# Surrogate-model predictions for real and hypothetical materials

According to ML-HSE06, K2 O9 Ti4 [P$\bar{3}$c1] has a predicted electronic band gap of 4.71 eV. According to ML-HSE06, C14H12CdN4O5S2 [C2/c] has a predicted electronic band gap of 3.71 eV. At the ML-HSE06 level, Ga9 H4 Sc4 Sn1 [P6$_{3}$/mmc] shows a predicted electronic band gap of 0.00 eV. According to ML-DD-r2SCANH with spin-orbit coupling, C$_{5}$H$_{8}$N$_{2}$O [P$\bar{1}$] has a predicted electronic band gap of 7.30 eV. According to ML-HSE06+D3, Gd2CCl2 [R-3m] has a predicted electronic band gap of 1.36 eV. At the ML-HSE06 level, N3 S3 Ta2 Ti4 [C2/c] shows a predicted electronic band gap of 0.00 eV. At the ML-HSE06 level, Bi1 Te2 Y2 [P4/nmm] shows a predicted electronic band gap of 0.00 eV. At the ML-GW (G0W0@r2SCAN) level, B1 Cl14 Zr6 [Cmce] shows a predicted electronic band gap of 1.71 eV. According to ML-HSE06, Cs3 Nd1 O8 P2 [P2$_{1}$/m] (remark: 4f levels left out) has a predicted electronic band gap of 6.46 eV. According to ML-HSE06, Ba1 Co1 F6 Zn1 [C2/c] has a predicted electronic band gap of 4.99 eV. At the ML-HSE06 level, Al1 Ga1 S2 [F$\bar{4}$3m] shows a predicted electronic band gap of 2.34 eV. According to ML-HSE06, Ag1 La1 S3 [P2$_{1}$] has a predicted electronic band gap of 1.72 eV. At the ML-HSE06 level, Be4 Cd1 Hg1 Te6 [P1] shows a predicted electronic band gap of 2.38 eV. At the ML-HSE06 level, Cd1 Mn1 Np1 O6 [P$\bar{3}$1c] shows a predicted electronic band gap of 2.53 eV. According to ML-HSE06, Ge3 H3 N3 S3 [P$\bar{1}$] has a predicted electronic band gap of 3.43 eV. According to ML-HSE06, NbRuSn [F-43m] has a predicted electronic band gap of 0.00 eV.